Calculated results with some random noise added

Q: What does approximate r2SCAN meta-GGA give for interstitial Hf diffusion in orthorhombic disilicon dinitride oxide (space group Cmc2$_{1}$) (q=+2, unpaired electrons: 2)?
A: The migration barrier E$_{m}$ in the [0 0 1] direction is 1.73 eV.

Task: estimate the approximate HSE06 hybrid DFT result for Zr migration by the interstitial mechanism in HfO2 (space group Pca21) (polar orthorhombic, charge +2, unpaired electrons: 2) (remark: The search reached its limit of time before it had tried every likely hop, so a lower path is likelier than usual; r2SCAN's barrier changed by +0.51 eV from the smaller supercell to the larger, so it may not be converged in the cell's size; If the spin changes on the way, to 0 unpaired electrons, the barrier in r2SCAN could be as low as 2.00 eV; If the spin changes on the way, to 0 unpaired electrons, the barrier in HSE06 could be as low as 2.05 eV).
Answer: ΔE$_{m}$ for migration in the (0 1 0) plane 2.55 eV

Task: estimate the approximate r2SCAN meta-GGA result for V$_{Y}$-mediated Zr$_{Y}$ diffusion in rhombohedral yttrium oxyfluoride (space group R$\bar{3}$m) (q=-2) (remark: In r2SCAN the search met a form with two or more host atoms on other elements' sites, 3.0 eV under the path's top).
Answer: ΔE$_{m}$ for migration in the (0 0 1) plane 3.51 eV

Q: What does approximate HSE06 hybrid DFT give for interstitial C diffusion in zinc telluride (ZnTe) (q=0)?
A: The E$_{m}$ (3D) is 0.47 eV.

Q: What does approximate r2SCAN meta-GGA give for V$_{Rh}$-mediated W$_{Rh}$ diffusion in rhodium (Rh)?
A: The E$_{m}$ (3D) is 2.47 eV.

Q: What does approximate HSE06 hybrid DFT give for interstitial Sb diffusion in orthorhombic yttrium fluoride (space group Pnma) (q=-1) (remark: The r2SCAN search in 64 sites also met a path whose top is at only about 0.5 eV; The lowest form's or the saddle's largest moves, in the smaller cell and then in HSE06, add up to over 0.8 Å, so HSE06's value is less sure)?
A: The ΔE$_{m}$ for migration in the (0 1 0) plane is 0.73 eV.

Q: What does approximate HSE06 hybrid DFT give for V$_{Zr}$-mediated Hf$_{Zr}$ diffusion in monoclinic zirconia (space group P2$_{1}$/c) (q=-4)?
A: The migration barrier E$_{m}$ in the [0 0 1] direction is 3.16 eV.

Q: What does approximate r2SCAN meta-GGA give for interstitial Cr diffusion in rutile germanium dioxide (space group P4$_{2}$/mnm) (q=+3, unpaired electrons: 3)?
A: The migration barrier E$_{m}$ in the [1 0 0] direction is 2.18 eV.